At the ML-DFT (r2SCAN) level, Zn3Co2P18Rh (space group Cm) shows a maximum Drude plasma frequency of 1.7 eV.